Crystal & Space group & Case & Theory & Remark & E(+1/0) - E_VBM [eV] \\
\hline
CaAl9ZrO15(BO3) & P6_3/m, No. 176 & calcium interstitial & ML-r2SCAN with HSE06 band edges & further charges may be stable & 6.44 \\
Cu2CdGeSe2S2 & C2, No. 5 & substitutional yttrium impurity at the cadmium site & ML-HSE & further charges may be stable & 1.21 \\
Mg2VN3 & Cmc2_1, No. 36 & substitutional dysprosium impurity at the magnesium site & ML-HSE & further charges may be stable; 4f levels left out & 2.53 \\
double perovskite La2MgPtO6 & - & substitutional chlorine impurity at the oxygen site & ML-r2SCAN with HSE06 band edges & further charges may be stable & 2.27 \\
zinc ultraphosphate & P2_1/c, No. 14 & zinc interstitial & ML-r2SCAN with HSE06 band edges & further charges may be stable & 4.60 \\
Li2Mo3S4 & P-1, No. 2 & sulfur vacancy & ML-DD-RSH-CAM & further charges may be stable & 0.76 \\
Zn2AlPN4 & I-4, No. 82 & nitrogen vacancy & ML-r2SCAN with HSE06 band edges & further charges may be stable & 2.91 \\
SrAlSiO4F & C2/c, No. 15 & substitutional copper impurity at the aluminum site & ML-HSE & further charges may be stable & 0.01 \\
Sr2GeO2Br & R-3m, No. 166 & bromine vacancy & ML-DD-RSH-CAM & further charges may be stable & 2.40 \\
Li2C2O4·10H2O & P-1, No. 2 & oxygen vacancy & ML-DD-RSH-CAM & further charges may be stable & 3.66 \\
NbRuSb & F-43m & Cl on Sb's site & ML-DD-RSH-CAM & further charges may be stable & 0.80 \\
MgSiO2(CO3) & P21 & Zr on Si's site & ML-DD-RSH-CAM & further charges may be stable & 3.07 \\
Cs2AgNbS4 & Fddd, No. 70 & silver-on-niobium antisite & ML-DD-RSH-CAM & further charges may be stable & 0.85 \\
LuZn3GaO6 & R3m, No. 160 & substitutional lanthanum impurity at the gallium site & ML-r2SCAN with HSE06 band edges & further charges may be stable & 0.51 \\
CsNb4Br11 & Pmma, No. 51 & substitutional selenium impurity at the bromine site & ML-r2SCAN+rVV10 with HSE06 band edges & further charges may be stable & 0.10 \\
barium peroxide & I4/mmm, No. 139 & substitutional fluorine impurity at the oxygen site & ML-r2SCAN with HSE06 band edges & further charges may be stable & 1.01 \\
BaS2 & C2/c & F on S's site & ML-r2SCAN+rVV10 with HSE06 band edges & further charges may be stable & 0.91 \\
TiO2 & P42/mnm & N on O's site & ML-r2SCAN with HSE06 band edges & further charges may be stable & 0.82 \\
CuScS2 & P-4m2, No. 115 & scandium-on-sulfur antisite & ML-HSE & further charges may be stable & 1.58 \\
beta-tellurium trioxide & - & substitutional chlorine impurity at the oxygen site & ML-DD-RSH-CAM & further charges may be stable & 3.94 \\
Cu2CdSiSeS3 & Cm & Al on Cd's site & ML-r2SCAN with HSE06 band edges & further charges may be stable & 1.99 \\
sodium telluride & Fm-3m, No. 225 & tellurium vacancy & ML-DD-RSH-CAM & further charges may be stable & 2.71 \\
copper tantalum telluride & P-43m, No. 215 & substitutional chlorine impurity at the tellurium site & ML-HSE & further charges may be stable & 1.20 \\
MgCdSe2 & P-4m2, No. 115 & selenium-on-cadmium antisite & ML-HSE & further charges may be stable & 0.70 \\
NiV2O5 & Cc, No. 9 & nickel interstitial & ML-r2SCAN with HSE06 band edges & further charges may be stable & 1.80 \\
LaSb3O9 & Cmcm, No. 63 & substitutional tungsten impurity at the antimony site & ML-DD-RSH-CAM & further charges may be stable & 4.14 \\
Al5As3S3 & Pmm2 & As on Al's site & ML-HSE & further charges may be stable & 1.07 \\
Mg5TaSnW2O15 & P21/c & O vacancy & ML-r2SCAN with HSE06 band edges & further charges may be stable & 1.14 \\
Cu2WO4 & P-1 & Sm on Cu's site & ML-r2SCAN with HSE06 band edges & further charges may be stable; 4f levels left out & 1.78 \\
CdZn2O3 & Cc, No. 9 & oxygen-on-cadmium antisite & ML-r2SCAN with HSE06 band edges & further charges may be stable & 0.85 \\
LiLa2US6 & P2_1/c, No. 14 & sulfur-on-uranium antisite & ML-HSE & further charges may be stable & 0.76 \\
lithium orthoantimonate & C2/c, No. 15 & antimony-on-lithium antisite & ML-r2SCAN with HSE06 band edges & further charges may be stable & 3.80 \\